Machine-learning estimates, not calculations

## R-3m Bi(01-12) on P-3m1 Sc2C(0001)
ML-estimated r2SCAN+rVV10 results
work of separation: 2.3 J/m²

## tetragonal Ti5Te4 (100)/hexagonal Sr (10-10)
ML-estimated r2SCAN+rVV10 results
work of separation: 0.94 J/m²